Properties predicted by machine learning for real and hypothetical materials (not simulated directly)

ML-DFT (r2SCAN) predicts that V3Ga2CoSnPd9 (Pnma) has a free-carrier plasma frequency of 2.2 eV. ML-r2SCAN+rVV10 with HSE06 band edges gives In(101) in contact with ilmenite-type MgTiO$_3$(10$\bar{1}$4) an electron barrier height of 0.9 eV. ML-DFT (r2SCAN) gives melt-quenched amorphous silicon aluminum lanthanum oxide (Si$_{0.48}$Al$_{0.48}$La$_{0.04}$O$_{1.74}$) (remark: a learned potential made the glass) a formation energy per atom of -3.0 eV/atom. ML-r2SCAN+rVV10 gives melt-quenched amorphous titanium tin gallium oxide (Ti$_{0.54}$Sn$_{0.28}$Ga$_{0.18}$O$_{1.91}$) (remark: a learned potential made the glass) a Young's modulus (Y) of 123 GPa. ML-r2SCAN with HSE06's shift gives melt-quenched amorphous Hf-Zr-Ge-O (cation ratio Hf:Zr:Ge = 65:18:17) (remark: a learned potential made the glass; this method failed a lab check) an estimated E$_{Tauc}$ of 5.3 eV. an ML model of a dielectric-dependent hybrid+SOC gives PbZrO$_3$/Pb$_{0.5}$Ba$_{0.5}$SnO$_3$ (substrate: Sr$_{0.5}$Pb$_{0.5}$HfO$_3$(001)) (remark: this method failed a lab check) a conduction band offset of Ba$_{0.5}$Pb$_{0.5}$SnO$_3$ with respect to PbZrO$_3$ of -1.3 eV. ML-r2SCAN+rVV10 predicts that amorphous As39Te32Se29 (remark: a learned potential made the glass) has a formation energy per atom of 0.1 eV/atom. ML-HSE06+SOC gives GaP$_{0.8125}$As$_{0.1875}$/In$_{0.0625}$Al$_{0.5625}$Ga$_{0.375}$As$_{0.875}$P$_{0.125}$ (substrate: GaAs(001)) (remark: this method failed a lab check) a valence band offset of GaAs$_{0.1875}$P$_{0.8125}$ with respect to In$_{0.0625}$Al$_{0.5625}$Ga$_{0.375}$As$_{0.875}$P$_{0.125}$ of 0.1 eV. ML-DFT (r2SCAN) gives melt-quenched amorphous GeON (37.1 at.% Ge, 40.3 at.% O and 22.6 at.% N) (remark: a learned potential made the glass) a formation energy per atom of -1.5 eV/atom. ML-r2SCAN+rVV10 predicts that P-4m2 Si3Ge(112) [diamond structure (110)] on Pa-3 RuTe2(110) (remark: this method failed a lab check) has an ideal work of separation of 1.8 J/m². ML-r2SCAN+rVV10 gives Cu3Au(111) on OsB2(110) (ruthenium diboride structure) (remark: this method failed a lab check) an ideal work of separation of 3.1 J/m². ML-r2SCAN+rVV10, without spin-orbit coupling, averaged at 300 K, over all directions predicts that NdYSc2O6 (Pm) has a ⟨m$_h$*⟩ of 2.1 m_e.